Estimated by a model fitted to DFT

| compound | space group | case | method | remark | result |
|---|---|---|---|---|---|
| zinc-blende GaP | - | nearest-neighbour pair of the K_i defect and the Be interstitial | ML-HSE06 | - | energy gain upon Be_i(0) + K_i(+1) → Be_i–K_i(+1) 0.34 eV |
| HfSiO4 | I41/amd | Al on Si's site next to S on O's site | estimated HSE06 | - | binding energy when E_F lies at the valence band's top 3.14 eV |
| wurtzite GaN | P63mc | interstitial Ga beside a missing N atom | ML-estimated HSE06 | - | association energy for v_N(+1) + Ga_i(+1) → v_N–Ga_i(+2) 2.1 eV |
| alpha-quartz SiO2 | - | Cu on Si's site next to Mg on Si's site | estimated HSE06 | shallow levels aren't counted | transition level above valence band (-2/-4) 4.75 eV |
| zinc-blende GaAs | - | complex of the W_Ga substitutional defect and Sn on the Ga sublattice at nearest-neighbour separation | surrogate HSE06 | - | binding energy (positive if they attract) (Sn_Ga(+1) + W_Ga(+1) → Sn_Ga–W_Ga(+2)) -0.17 eV |
| A-type La2O3 | - | C on the O sublattice next to B occupying one La site | ML-HSE06 | shallow levels aren't counted | -1/-2 thermodynamic level (from VBM) 3.57 eV |
| 4H-SiC | - | complex of a vacant Si site and an extra Na atom between lattice sites at nearest-neighbour separation | ML-predicted HSE06 | - | pair binding energy at total charge -2 3.33 eV |
| zinc-blende AlAs | - | Ta_Al substitution paired with Ta substituting for Al | ML-estimated HSE06 | shallow levels aren't counted | ε(+4/+3) above the valence band maximum 0.19 eV |
| Al2O3 | R-3c | migration of interstitial nitrogen, corundum, charge -1 | ML-estimated r2SCAN | - | migration barrier 1.81 eV |
| 2H-MoS2 | P63/mmc | Ge_Mo-Mg_Mo pair | estimated HSE06 | shallow levels aren't counted | position of the 0/-1 level above the VBM 0.21 eV |
| zinc-blende SiGe | F-43m | Ta at a Si site next to Zn on the Ge site, an ordered alloy | estimated HSE06 | - | pair binding energy at total charge -1 1.04 eV |
| 2H-WSe2 | - | interstitial Ni atom immediately neighbouring a single F atom replacing Se | ML-predicted HSE06 | - | complex binding energy, F_Se(-1) + Ni_i(0) → F_Se–Ni_i(-1) 0.55 eV |
| β-Ga2O3 | C2/m | Be on Ga's site next to interstitial O | estimated HSE06 | - | fixed-charge binding energy (q = 0) 1.32 eV |
| h-BN | - | substitutional N on the B sublattice next to Zr at a B site | estimated HSE06 | shallow levels aren't counted | +1/0 thermodynamic level (from VBM) 3.2 eV |
| HfZrO4 | Pc | complex of a vacant O site and one Al atom in place of a host Hf atom at nearest-neighbour separation, an ordered alloy | ML-predicted HSE06 | - | binding energy (positive if they attract) (Al_Hf(0) + v_O(+2) → Al_Hf–v_O(+2)) 0.85 eV |
| C | Fd-3m | C-site Co with an adjacent C vacancy with charge +1, diamond-cubic | ML-predicted r2SCAN | - | activation energy for migration 8.18 eV |
| polar orthorhombic HfO2 | - | Sr_Hf substitution beside Na substituting for Hf | surrogate HSE06 | - | neutral binding energy 1.28 eV |
| β-Si3N4 | - | Nb_Si-Y_Si pair | estimated HSE06 | - | charge-conserving binding energy for Nb_Si(+1) + Y_Si(0) → Nb_Si–Y_Si(+1) 0.45 eV |
| monoclinic ZrO2 | P21/c | N substituting for O next to a Li_i interstitial | ML-HSE06 | - | binding energy (positive if they attract) (between neutral defects) 3.92 eV |
| zinc-blende InP | - | interstitial Li directly beside a single In vacancy | surrogate HSE06 | - | binding energy for v_In(-3) + Li_i(+1) → v_In–Li_i(-2) 1.69 eV |
| bulk 2H-WS2 | - | vacancy on the sulfur site beside germanium at a tungsten site | ML-HSE06 | - | complex binding energy, Ge_W(-1) + v_S(0) → Ge_W–v_S(-1) 0.66 eV |
| rhombohedral perovskite LaAlO3 | - | rhenium atom occupying an aluminum site paired with silicon in place of one aluminum atom | surrogate HSE06 | shallow levels aren't counted | +4/+3 level relative to the VBM 2.15 eV |
| diamond cubic Si | Fd-3m | Al on Si's site next to interstitial vanadium (V, which isn't a vacancy) | ML-predicted hybrid DFT (HSE06) | shallow levels aren't counted | transition level above valence band (+1/0) 0.88 eV |
| wurtzite AlN | - | Sn_Al substitution beside hafnium in place of one aluminum atom | ML-estimated HSE06 | - | pair binding energy (Hf_Al(+1) + Sn_Al(-1) → Hf_Al–Sn_Al(0)) 1.15 eV |